Surrogate-model predictions

According to ML-estimated r2SCAN+rVV10, FePt (101) covered by NiSb$_{2}$ (010) has a W$_{sep}$ of 1.9 J/m².

At the ML-estimated r2SCAN+rVV10 level, TaMoN (001) covered by CuAl$_{2}$ (211) shows a W$_{sep}$ of 1.6 J/m².